Calculated results with some random noise added

1. SiC, interstitial F atoms in charge state +1, 4H: approximate r2SCAN kinetic barrier to long-range diffusion (within the (0 0 1) plane) 1.55 eV